According to ML-HSE06+SOC, the junction between AlxGa1−xSb (x = 0.5625) and In0.6875Ga0.3125As0.5625Sb0.4375, coherently strained to (110)-oriented GaAs (remark: this method failed a lab check) has a CBO (second layer relative to the first layer) of -0.25 eV.

According to ML-HSE06+SOC, the junction between In0.625Ga0.375As0.4375P0.5625 and Al0.0625Ga0.9375As0.875P0.125, coherently strained to (001)-oriented InP (remark: this method failed a lab check) has a CBO (second layer relative to the first layer) of 0.12 eV.